ML-r²SCAN+rVV10 with HSE06 band edges gives the cubic Ca3BiN(110)/hexagonal AlN(10-10) heterojunction a band offset VBM(film) − VBM(substrate) of 3.67 eV. ML-r2SCAN gives CaSn3F12 (space group P2_1) (remark: without LO-TO splitting) a highest-frequency Γ mode without LO–TO splitting of 611 cm-1. ML-r2SCAN gives Ba2Li5Tc3O12 (space group C2/c) an effective mass of a hole (m*h) of 10.5 m₀. ML-r2SCAN gives Pd2Ge in contact with Ge(001) an interface energy per unit area of 0.86 J/m². ML-r²SCAN on a learned potential's paths gives indium vacancy (Vac_In) diffusion in TiNbIn (space group P6_3/mmc) (path: the easiest) an activation energy for migration of 1.20 eV. ML-r2SCAN predicts that PdGe2O6 (space group P-31m) has a static εr of 13.6. ML-r2SCAN predicts that LiNi2SnTe2 (space group P6_3/mmc) has a formation energy of -0.41 eV atom⁻¹. ML-r2SCAN predicts that NbFeSn (120) (space group P-62m) has a surface energy γ of 1.44 J/m². ML-r²SCAN+rVV10 gives Sn3SbV2 (112) (space group I4/mmm) a vacuum work function of 4.31 eV. ML-r²SCAN+rVV10 predicts that Rb9Sr4Mn21Ga19As16 (space group F-43m) has a bulk modulus B0 of 48.0 GPa. ML-HSE06 predicts that BeCrO4 (space group P21/c) has an estimated band gap of 3.88 eV. ML-r²SCAN+rVV10 with HSE06 band edges gives the Pd_Zn defect in ordered ZnTe0.5Se0.5 (space group I-42d) (remark: further charges may be stable) an E(1+/0) - E_VBM of 0.20 eV. ML-r²SCAN+rVV10 predicts that chalcopyrite AgInTe2(001) on monoclinic ZrO2(11-1), coincidence cell 2 (remark: this method failed a lab check) has an interfacial work of separation of 0.40 J/m². ML-r2SCAN gives CuSe2 in contact with ZnTe(110) an interface energy per unit area of 0.30 J/m². ML-r2SCAN gives the neutral Vac_Pd defect in Mn6Pd5Ga (space group Cm) (μ_Pd at the Pd-rich limit) a ΔEf of 1.85 eV. ML-r²SCAN+rVV10 gives amorphous Si21.7Y7.8B6.1O64.3 (remark: a learned potential made the glass) an E-modulus of 67 GPa. ML-r2SCAN gives a stack with a mixed oxide of indium (50%) and vanadium (50%) between amorphous SiO2 and amorphous HfO2 (remark: a learned potential made the glass; this method failed a lab check; the HfO2 is largely crystalline) a Vth shift of -0.144 V. an ML model of a dielectric-dependent hybrid + SOC gives β-AlGaO3/β-Al1.5In0.5O3, (−201) orientation, at the in-plane lattice constant of β-Al1.25In0.25Ga0.5O3 (remark: this method failed a lab check) a band offset VBM(first layer) − VBM(second layer) of -0.19 eV. ML-r2SCAN gives Zn3WN4 (110) (space group P-43m) an ionization potential of 5.62 eV. ML-r²SCAN+rVV10 gives amorphous Al62Hf31La7 oxide (remark: a learned potential made the glass) a volumetric mass density of 5.76 g/cm3. ML-r²SCAN+rVV10 gives hexagonal BN(0001) on monoclinic ScAl3N4(010) [wurtzite (11-20)] (remark: this method failed a lab check) an interfacial work of separation of 0.44 J/m². ML-r2SCAN gives the (210) surface of BaSr4Ga3Ag3IrOs (space group P4mm) a surface energy γ of 0.65 J/m². ML-HSE06 predicts that K4ZnSbAs (space group R3m) has an estimated band gap of 1.41 eV. ML-r2SCAN gives Zr5CoSn3 (space group P6_3/mcm) an estimated band gap of 0.00 eV.